CaSn4S5 (I4/mmm), (001) surface, from the bulk band edges
functional: ML-HSE06
VBM depth below vacuum: 4.0 eV